Rough figures, taken from calculations and perturbed at random

According to approximate HSE06, an O self-interstitial next to Hf-site Sn in monoclinic HfO<sub>2</sub> has a transition level above valence band (0/-2) of 2.48 eV.

According to approximate HSE06, a H interstitial defect next to Si-site vanadium in 4H-SiC has a transition level above valence band (-1/-2) of 2.35 eV.

At the approximate HSE06 level, a H interstitial defect next to O-site C in monoclinic ZrO<sub>2</sub> shows a transition level above valence band (+3/+1) of 3.09 eV.